{"compound": "Pu(RhF4)3", "space_group": "Fm-3c", "method": "ML-r²SCAN", "hole density-of-states effective mass [m_e]": 20}
{"compound": "palladium bismuth antimonide Pd5BiSb", "space_group": "#123", "method": "ML-r²SCAN", "lowest of the three principal unscreened plasma energies [eV]": 4.7}